Machine-learning estimates, not calculations

compound	space group	case	functional	remark	result
α-Al2O3	R-3c	missing Al atom paired with an extra, interstitial O atom	estimated HSE06	shallow levels aren't counted	ε(+3/+2) − E_V 0.22 eV
wurtzite GaN	-	Be on Ga's site next to Na on Ga's site	estimated HSE06	shallow levels aren't counted	location of ε(-1/-2) above the valence band edge 1.14 eV
monoclinic ZrO2	-	Ga_Zr-W_Zr complex	estimated HSE06	shallow levels aren't counted	thermodynamic charge transition level (+2/+1) from the valence band 0.41 eV
HfO2	Pca21	P at a Hf site next to a Si_O substitution	estimated HSE06	shallow levels aren't counted	position of the +5/+3 level above the VBM 2.58 eV